Surrogate-model predictions.

We ran ML-r2SCAN+rVV10 on Pb12H12CeNaO12 [C2221] and found that its estimated least direct gap is 0.55 eV.

We ran ML-r²SCAN on V6MnSi [Pm-3] and found that its resistivity times mean free path is 17.6 ×10⁻¹⁶ Ω m².

We ran ML-r2SCAN+rVV10 on a tetragonal BaSrTi2O6(100) [perovskite (110)]/orthorhombic NdGaO3(001) stack and found that its interface dipole is -0.29 eV.

We ran ML-r²SCAN on SrRhOsP2 [I-4m2] and found that its wavelength (dip in reflectance) is 484 nm.